Hf1 Mo1 O5 [C2/c] | ML-DFT-r2SCAN | Poisson's ratio: 0.234
Cr2 Cs1 S2 Se1 [P4/mmm] | ML-DFT-r2SCAN | Poisson's ratio: 0.241
Ac8 Po4 S3 Sn1 [R-3m] | ML-r2SCAN+rVV10 | Poisson's ratio: 0.274
As4 Cd3 S6 Se3 [I4₁md] | ML-r2SCAN+rVV10 | Poisson's ratio: 0.314
Bi2 Cd1 Ga1 Y3 [Amm2] | ML-r2SCAN+rVV10 | Poisson's ratio: 0.262
La4 Pd1 Sc3 [Pmm2] | ML-DFT-r2SCAN | Poisson's ratio: 0.281
Bi1 Cd1 S4 Si1 [P4/nnc] | ML-r2SCAN+rVV10 | Poisson's ratio: 0.263
CaY4Pt3 [I4/mcm] | ML-DFT-r2SCAN | Poisson's ratio: 0.392
Br1 Mo1 Na3 O4 [P4/nmm] | ML-DFT-r2SCAN | Poisson's ratio: 0.245
Mn4 Mo1 Nb1 [F-43m] | ML-DFT-r2SCAN | Poisson's ratio: 0.191
Na3Ca3GaSb4 [P63mc] | ML-r2SCAN+rVV10 | Poisson's ratio: 0.265
As1 Mn1 S1 [P2₁] | ML-DFT-r2SCAN | Poisson's ratio: 0.233
Au1 Ga2 La8 [P-6m2] | ML-DFT-r2SCAN | Poisson's ratio: 0.348
Ca3Ta6VFe5Si4Ni4 [Pm] | ML-DFT-r2SCAN | Poisson's ratio: 0.260
NZnGa2 [Cmcm] | ML-DFT-r2SCAN | Poisson's ratio: 0.288
Ca1 O14 P4 Zn3 [P2₁/c] | ML-r2SCAN+U | Poisson's ratio: 0.295